Surrogate-model predictions

* Pm-3m CoGa(110) on R-3m KErS2(0001): ML-estimated r2SCAN+rVV10 (remark: this method failed a lab check: work of separation) W_sep 0.4 J/m2
* P-3m1 Ni2In3(10-10) on P2/c GdTaO4(001): ML-estimated r2SCAN+rVV10 (remark: this method failed a lab check: work of separation) W_sep 0.8 J/m2
* I4/m Ti₅Se₄(110) on top of P6₃/mmc TaS₂(0001): ML-estimated r2SCAN+rVV10 W_sep 1.2 J/m2